These calculated values have been blurred a little, so none is exact

1. rhombohedral LaAlO3, F_int, q = +1: approximate r2SCAN (remark: r2SCAN's barrier changed by +0.34 eV from the smaller supercell to the larger, so it may not be converged in the cell's size; At the highest saddle the closed shell isn't the lowest electronic state) diffusion barrier (within the (0 0 1) plane) 2.16 eV
2. zinc-blende ZnSe, interstitially diffusing Fe [+1], unpaired electrons: 3: approximate r2SCAN (remark: The search reached its limit of time before it had tried every likely hop, so a lower path is likelier than usual) migration barrier (in all three dimensions) 0.24 eV
3. θ-Al2O3, La on interstitial sites carrying total charge +3: approximate r2SCAN migration energy (along [0 1 0]) 1.46 eV
4. In2O3, Ge atom at an interstitial site, q = +4, bixbyite: approximate r2SCAN (remark: r2SCAN's barrier changed by -0.67 eV from the smaller supercell to the larger, so it may not be converged in the cell's size) migration barrier (in all three dimensions) 1.73 eV